According to ML-r2SCAN, RaTiS3 (I4/mcm) has an electronic permittivity by r2SCAN of 11.0.

At the ML model of a dielectric-dependent hybrid+SOC level, the junction between YGaxSc1−xO3 (x = 0.75) and LaAlxGa1−xO3 (x = 0.75) on a (001) YGa0.75Sc0.25O3 substrate (remark: this method failed a lab check) shows a hole barrier from the first layer into the second of -0.16 eV.

At the ML-r2SCAN and r2SCAN+rVV10 level, Ca2BaBi2 (Cmc21) shows a static dielectric constant of 15.9.

At the ML-r2SCAN level, Zr8N7 (P4/mmm) shows a shear modulus of 126 GPa.

At the ML-HSE06+SOC level, the junction between InxGa1−xP (x = 0.8125) and GaAs1−xSbx (x = 0.5625) on a (001) In0.6875Al0.3125As substrate (remark: this method failed a lab check) shows an electron barrier from the first layer into the second of 0.11 eV.

At the ML-r2SCAN+rVV10 level, Ge18Zr12.3Hf3O66.7 glass (remark: a learned potential made the glass) shows a density of 5.06 g/cm³.

According to ML-r2SCAN+rVV10, Li3N(11-20) (P6/mmm) grown on Al2O3(100) (C2/m) (remark: this method failed a lab check) has a work of separation of 1.35 J/m².

According to ML-r2SCAN, the (041) surface plane of ZrRuAl (Cmcm) has a work function of 3.79 eV.

At the ML-r2SCAN with HSE06 band edges level, a Te-for-F substitution in Ba2ZnF6 (I4/mmm) (in the growth that favours it most) (remark: further charges may be stable) shows a formation energy with Fermi level in mid gap of 2.81 eV.

At the ML-r2SCAN+D3 level, gallium-germanium-silicon-sulfur glass (8 at.% Ga, 15 at.% Ge, 13 at.% Si and 64 at.% S) (remark: a learned potential made the glass) shows a formation energy of -0.48 eV/atom.

According to ML-r2SCAN+rVV10, Sr2In2TeS2 (Pm) (at 300 K) has an isotopically pure lattice thermal conductivity of 1.37 W/(m K).

At the ML-HSE06 level, the (110) surface plane of hafnium carbide (F-43m) (from the bulk band edges) shows an ionization potential of 4.65 eV.

At the ML-r2SCAN level, Ca2MgIn8 (P4/mmm) shows a plasma frequency of 5.93 eV.

At the ML-r2SCAN level, niobium-germanium-arsenic glass (29 at.% Nb, 52 at.% Ge and 19 at.% As) (remark: a learned potential made the glass) shows a static dielectric constant of 21.1.

According to ML-r2SCAN+rVV10 with HSE06 band edges, the Cs2TeCl6(100) (Fm-3m)/PbF2(111) (Fm-3m) heterointerface has a valence offset (film less substrate) of 1.34 eV.

At the ML-r2SCAN level, Nb3VRu2 (Cmmm) shows an estimated band gap of 0.00 eV.

According to ML-r2SCAN+rVV10 with HSE06 band edges, 1L-WSSe (S side down) contacted by PtTe (remark: this method failed a lab check) has an electron barrier of 0.82 eV.

At the ML-HSE06+SOC level, Zn0.6875Cd0.3125Se/Hg0.6875Zn0.3125S0.75Se0.25 on GaSb(001) (remark: this method failed a lab check) shows an electron barrier from the first layer into the second of -0.90 eV.

At the ML-r2SCAN level, ZrTaTi (Amm2) shows a shear modulus of 39.2 GPa.

At the ML-r2SCAN with HSE06's shift level, Te17.4Al8.7Zr8.7O65.2 glass (remark: a learned potential made the glass; this method failed a lab check) shows an estimated Tauc gap of 3.91 eV.

At the ML-G0W0 with spin-orbit coupling level, LuCuThS4 (P4122) shows an estimated band gap of 2.15 eV.

According to ML-r2SCAN+rVV10 with HSE06 band edges, Nb2Se3(10-1) (P21/m) on a Bi2Te3(0001) (R-3m) substrate (remark: this method failed a lab check) has an electron barrier of -0.41 eV.

According to ML-r2SCAN, TiNi2Ga on c-BN(110) has an interface energy of 3.41 J/m².

According to ML-r2SCAN, CaIn2O4 (P-43n) has a mean linear thermal expansion at 300 K of 6.4 ppm/K.